formula & space group & functional & result \\
\hline
YSb on Ge(111) & - & ML-DFT (r2SCAN) & interface energy per unit area 0.38 J m⁻² \\
TiK2O4 & P2_1/c, no. 14 & ML-DFT (r2SCAN) & mh 12.4 m_e \\